Estimated by a model fitted to DFT

P4/mbm V3B2(201) on P63/mmc AuSn(10-10) | ML-predicted r2SCAN+rVV10 | work of separation: 2.6 J/m²
B27-TiB(210)/cubic BP(100) interface | ML-predicted r2SCAN+rVV10 (remark: this method failed a lab check: work of separation) | work of separation: 4.1 J/m²
Rh(001)–VB(101) interface | ML-predicted r2SCAN+rVV10 (remark: this method has passed no lab check, and failed one on pairs that react) | work of separation: 5.2 J/m²
tetragonal Fe2B(001)/sillenite Bi12GeO20(100) interface | ML-predicted r2SCAN+rVV10 (remark: this method failed a lab check: work of separation) | work of separation: 1.6 J/m²
cubic TiRu(110)/CrB-type NiB(010) interface | ML-predicted r2SCAN+rVV10 | work of separation: 4.3 J/m²
Cmcm ZrSi2(021) on P4/nmm TaMoN(001) | ML-predicted r2SCAN+rVV10 | work of separation: 1.6 J/m²
rock-salt PaN(111)/trigonal SrMg2N2(0001) interface | ML-predicted r2SCAN+rVV10 (remark: this method failed a lab check: work of separation) | work of separation: 2.2 J/m²
cubic TlBr(110)/hexagonal WSe2(0001) interface | ML-predicted r2SCAN+rVV10 | work of separation: 0.3 J/m²
Pm-3n Nb3Sn(100) on C2/m Hf2Te(001) | ML-predicted r2SCAN+rVV10 | work of separation: 1.9 J/m²
oP10-CrB4(101)/tetragonal Cr5B3(101) interface | ML-predicted r2SCAN+rVV10 | work of separation: 4.7 J/m²
C15 ScNi2(111)/rhombohedral Pt2Te3(0001) interface | ML-predicted r2SCAN+rVV10 | work of separation: 2 J/m²
tetragonal Co2B(101)/MoSi2-type TaNi2(001) interface | ML-predicted r2SCAN+rVV10 | work of separation: 5 J/m²